ML-r²SCAN+rVV10 with HSE06 band edges predicts that Ta2Se/1L-ZrNCl (remark: this method failed a lab check) has an electron injection barrier of 0.16 eV.
ML-r²SCAN+rVV10 with HSE06 band edges gives Sb (0001)/1L-SnO (remark: this method failed a lab check) an electron injection barrier of 1.86 eV.
ML-r²SCAN+rVV10 with HSE06 band edges gives monolayer MoSSe (S side down) on Au(111) (remark: this method failed a lab check) an electron injection barrier of 0.44 eV.
ML-r²SCAN+rVV10 with HSE06 band edges predicts that Ga (010)/1L-PtSe2 (remark: this method failed a lab check) has an electron injection barrier of 0.89 eV.
ML-r²SCAN+rVV10 with HSE06 band edges predicts that Cu (110)/1L-SnS2 (remark: this method failed a lab check) has an electron injection barrier of 0.56 eV.
ML-r²SCAN+rVV10 with HSE06 band edges gives monolayer ZrSe2 on V(110) (remark: this method failed a lab check) an electron injection barrier of 0.38 eV.
ML-r²SCAN+rVV10 with HSE06 band edges predicts that monolayer HfSe2 on V(110) (remark: this method failed a lab check) has an electron injection barrier of 0.27 eV.
ML-r²SCAN+rVV10 with HSE06 band edges predicts that monolayer WSSe (Se side down) on HfSiS (remark: this method failed a lab check) has an electron injection barrier of 1.48 eV.
ML-r²SCAN+rVV10 with HSE06 band edges gives Cu (110)/1L-WS2 (remark: this method failed a lab check) an electron injection barrier of 0.56 eV.
ML-r²SCAN+rVV10 with HSE06 band edges gives Al (100)/1L-PtSe2 (remark: this method failed a lab check) an electron injection barrier of 0.94 eV.
ML-r²SCAN+rVV10 with HSE06 band edges predicts that ZrN (100)/1L-MoSe2 (remark: this method failed a lab check) has an electron injection barrier of 0.33 eV.
ML-r²SCAN+rVV10 with HSE06 band edges gives Ru (10-10)/1L-PtSe2 (remark: this method failed a lab check) an electron injection barrier of 1.32 eV.
ML-r²SCAN+rVV10 with HSE06 band edges gives Fe (110)/1L-MoSSe (S side down) (remark: this method failed a lab check) an electron injection barrier of 0.63 eV.
ML-r²SCAN+rVV10 with HSE06 band edges predicts that PdTe2/1L-Bi2Te3 (remark: this method failed a lab check) has an electron injection barrier of -0.37 eV.
ML-r²SCAN+rVV10 with HSE06 band edges predicts that RuAl (110)/1L-BiOI (remark: this method failed a lab check) has an electron injection barrier of -0.47 eV.
ML-r²SCAN+rVV10 with HSE06 band edges predicts that monolayer Bi2Te3 on Au(100) (remark: this method failed a lab check) has an electron injection barrier of -0.60 eV.